Machine-learning estimates, not calculations

crystal  theory  remark  work of separation [J/m²]
cubic MgS (100) deposited on tetragonal BaO2 (001)  ML-r2SCAN+rVV10  -  1
orthorhombic HfSi (110) deposited on SiC (110) [F-43m]  ML-r2SCAN+rVV10  this method failed a lab check: work of separation  3.03
P63/mmc MoSe2(0001) on P-3m1 Ba3MgNb2O9(01-11)  ML-r2SCAN+rVV10  -  0.5
Nb(110) on TaB(111) (CrB structure)  ML-r2SCAN+rVV10  this method has passed no lab check, and failed one on pairs that react  4.76
orthorhombic Ta5B6 (010) deposited on monoclinic TaON (100)  ML-r2SCAN+rVV10  this method failed a lab check: work of separation  1.81
perovskite YCrO3 (110) deposited on rhombohedral LiRhO2 (0001)  ML-r2SCAN+rVV10  -  1.33
tetragonal ZnGa2S4 (100) deposited on pyrochlore Ca2Ta2O7 (100)  ML-r2SCAN+rVV10  -  1.05
rhombohedral TiNb3O6 (10-11) deposited on cubic PbSe (110)  ML-r2SCAN+rVV10  -  0.93
P4/nmm ZrSiS(001) on I4/mcm Co2B(211)  ML-r2SCAN+rVV10  -  1.64
La(001) on Ta3N5(110) (pseudobrookite structure)  ML-r2SCAN+rVV10  this method failed its lab check  2.14
cubic ZnFe2O4 (100) deposited on rhombohedral KYS2 (10-14)  ML-r2SCAN+rVV10  -  1.28
trigonal Ti3O (0001) deposited on orthorhombic P (010)  ML-r2SCAN+rVV10  this method failed a lab check: work of separation  3.33
cubic LaPb3 (100) deposited on cubic antiperovskite Ca3PN (100)  ML-r2SCAN+rVV10  this method failed a lab check: work of separation  1.24
bcc Cr (110) deposited on β′-TaRu (110)  ML-r2SCAN+rVV10  -  4.65
monoclinic PbTi3O7 (001) deposited on monoclinic Ta2O5 (110)  ML-r2SCAN+rVV10  -  1.45
B2 ErMg (110) deposited on cubic BAs (110)  ML-r2SCAN+rVV10  this method failed a lab check: work of separation  2.63
hexagonal VB2 (10-11) deposited on hexagonal Ru (10-11)  ML-r2SCAN+rVV10  -  4.56
tetragonal Nb4O5 (100) deposited on orthorhombic Ag2SeO4 (011)  ML-r2SCAN+rVV10  this method failed a lab check: work of separation  2.17
tetragonal MgH2 (101) deposited on orthorhombic BaCO3 (100)  ML-r2SCAN+rVV10  -  0.77
cubic Ge (110) deposited on tetragonal PbTiO3 (100)  ML-r2SCAN+rVV10  -  0.83
hexagonal Hf (10-11) deposited on cubic TmMg (100)  ML-r2SCAN+rVV10  -  2.67
Pmmn Cu3Al(100) on Pm-3m YAg(111)  ML-r2SCAN+rVV10  -  2.58
bcc Mo (110) deposited on C15 YNi2 (100)  ML-r2SCAN+rVV10  -  3.85
fcc Ni (111) deposited on cubic Cs2PbCl6 (111)  ML-r2SCAN+rVV10  this method failed a lab check: work of separation  1.59
monoclinic Pt3Si (110) deposited on L12 NbRh3 (110)  ML-r2SCAN+rVV10  -  4.41
Pm-3m YPd3(111) on Pmmn Ag3Sn(021)  ML-r2SCAN+rVV10  -  2.54
tetragonal MoSi2 (001) deposited on cubic CoSi (100)  ML-r2SCAN+rVV10  -  3.93
CrB-type NiB (010) deposited on cubic TiN (100)  ML-r2SCAN+rVV10  -  3.02
P6/mmm HfB2(10-11) on P-421m BaTe3(100)  ML-r2SCAN+rVV10  this method failed a lab check: work of separation  1.76
I4/mmm BaO2(001) on P4/nmm LaOCl(001)  ML-r2SCAN+rVV10  -  0.29
hexagonal Cd (10-10) deposited on Td-WTe2 (001)  ML-r2SCAN+rVV10  -  0.47
fluorite-type PtIn2 (111) deposited on orthorhombic YGe3 (001)  ML-r2SCAN+rVV10  -  1.45